formula & space group & system & functional & heat-capacity-weighted mean anharmonic linewidth relative to frequency (%) \\
\hline
orthorhombic K₃O₄Ta & Pnma & at 300 kelvin & ML-r²SCAN & 6.90 \\